{"formula": "Ge(001)–Ti2N interface", "xc": "ML-r²SCAN", "specific interfacial energy [J m⁻²]": 1.09}
{"formula": "SrCaMgP2", "sg": "No. 36", "case": "(130) face", "xc": "ML-r²SCAN", "surface energy per unit area [J m⁻²]": 0.80}
{"formula": "Nb5WNi4", "sg": "No. 31", "xc": "ML-r²SCAN", "estimated band-gap energy [eV]": 0.00}
{"formula": "BaZrSb2O6", "sg": "No. 164", "xc": "ML-r²SCAN", "estimated band-gap energy [eV]": 3.04}
{"formula": "Zn4CuGe2WO11", "sg": "No. 91", "xc": "ML-HSE06", "ε_s": 14.7}
{"formula": "Cu(001) bonded to antifluorite-structured Na2O(111)", "xc": "ML-r2SCAN+rVV10", "remark": "this method failed a lab check", "ideal work of separation [J m⁻²]": 0.54}
{"formula": "KTa0.5Sb0.5O3/NaSbO3 on GdScO3(001)", "xc": "an ML model of a dielectric-dependent hybrid+SOC", "remark": "this method failed a lab check", "valence-band edge of the first layer above that of the second layer [eV]": 0.11}
{"formula": "Al(001) bonded to ZrO2(111) (baddeleyite type)", "xc": "ML-r2SCAN+rVV10", "remark": "this method failed a lab check", "ideal work of separation [J m⁻²]": 1.01}
{"formula": "F-43m AgI(110)/P63/mcm Y5Si3(10-10) interface", "xc": "ML-r2SCAN+rVV10", "remark": "this method failed a lab check", "ideal work of separation [J m⁻²]": 1.90}
{"formula": "ZnCuMoWO8", "sg": "No. 1", "case": "(01-2) face, from the bulk band edges", "xc": "ML-HSE06", "E_vac − E_VBM [eV]": 8.78}
{"formula": "LaAu4In2", "sg": "I4/mmm", "xc": "ML-r²SCAN", "electrical resistivity at 300 K [μΩ cm]": 25.2}
{"formula": "Pd(001) bonded to baryte-structured BaSO4(100)", "xc": "ML-r2SCAN+rVV10 with HSE06 band edges", "Schottky barrier height for electrons [eV]": 3.86}
{"formula": "Ba4Li2ZrUSe6S3", "sg": "C2/m", "xc": "ML-r2SCAN+rVV10", "estimated band-gap energy [eV]": 0.47}
{"formula": "Ba8SrMg2", "sg": "No. 12", "xc": "ML-r²SCAN", "compression modulus [GPa]": 9.8}
{"formula": "P2S7", "sg": "P21/c", "case": "Br on S's site", "xc": "ML-r2SCAN+rVV10 with HSE06 band edges", "remark": "further charges may be stable", "transition level ε(0/-) measured from the VBM [eV]": 1.80}
{"formula": "aluminum lutetium oxide glass (Al0.91Lu0.09O1.5)", "xc": "ML-r2SCAN with HSE06's shift", "remark": "a learned potential made the glass; this method failed a lab check", "estimated E_Tauc [eV]": 5.65}
{"formula": "AlNSBr3", "sg": "No. 14", "xc": "ML-r2SCAN+rVV10", "ΔE_f [eV atom⁻¹]": -0.70}
{"formula": "P21/c Bi2O3(10-1)/I-42d CuGaSe2(110) heterostructure", "xc": "ML-r2SCAN+rVV10 with HSE06 band edges", "valence-band edge of the film above that of the substrate [eV]": -1.33}
{"formula": "Ca3La3Pt4", "sg": "No. 148", "xc": "ML-r2SCAN+rVV10, quasi-harmonic to first order", "α_V/3 at 300 K (r2SCAN) [×10⁻⁶ K⁻¹]": 12.1}
{"formula": "CdMg7Se8", "sg": "F-43m", "case": "Cd vacancy, in the growth that favours it most", "xc": "ML-r2SCAN with HSE06 band edges", "remark": "further charges may be stable", "defect formation energy E^f for a mid-gap Fermi level [eV]": 1.93}
{"formula": "Ag3Ir2Br8", "sg": "No. 12", "xc": "ML-HSE06", "estimated band-gap energy [eV]": 0.00}
{"formula": "crystalline HfMoC2 on an a-Al2O3 substrate", "xc": "ML-r²SCAN", "remark": "a learned potential made the glass; this method failed a lab check", "metal gate effective work function [eV]": 3.92}
{"formula": "Pbam Ru5Si3(110)/Fm-3m Cu(111) interface, fit 3", "xc": "ML-r2SCAN+rVV10", "remark": "this method failed a lab check", "ideal work of separation [J m⁻²]": 3.65}
{"formula": "YSnO2N", "sg": "No. 185", "case": "(10-10) face", "xc": "ML-r²SCAN", "E_vac − E_VBM [eV]": 5.08}
{"formula": "Dy2Si6B2RuSe2O3", "sg": "No. 1", "xc": "ML-r2SCAN+rVV10", "remark": "4f levels left out", "estimated band-gap energy [eV]": 0.69}
{"formula": "Fm-3m LaBi(100)/C2/c SrGa4O7(100) interface, fit 2", "xc": "ML-r2SCAN+rVV10", "remark": "this method failed a lab check", "ideal work of separation [J m⁻²]": 1.73}
{"formula": "Ba7SrCd8Sn8Sb16", "sg": "No. 36", "xc": "ML-r2SCAN+rVV10", "remark": "without LO-TO splitting", "highest Γ-point phonon frequency [cm⁻¹]": 183}
{"formula": "ZnSe(110)–PdSb interface", "xc": "ML-r²SCAN", "specific interfacial energy [J m⁻²]": 0.91}
{"formula": "a-SiO2/a-HfO2 (oxide layer: 50% Al + 50% Sc)", "xc": "ML-r²SCAN", "remark": "a learned potential made the glass; this method failed a lab check; the HfO2 is largely crystalline", "threshold voltage shift [V]": -0.018}
{"formula": "Tl(0001) bonded to N-ended ε-Fe2N-structured Ta2N(−12−11)", "xc": "ML-r2SCAN+rVV10", "remark": "this method failed a lab check", "ideal work of separation [J m⁻²]": 1.44}
{"formula": "NiAlSn", "sg": "No. 216", "case": "(210) face", "xc": "an ML model of the study of adsorption in HSE06 (starting from r2SCAN's structures)", "DFT-HSE06 adsorption energy of atomic nitrogen [eV]": 0.22}
{"formula": "Y5Sn3 on InGaAs2(110)", "xc": "ML-r²SCAN", "specific interfacial energy [J m⁻²]": -1.08}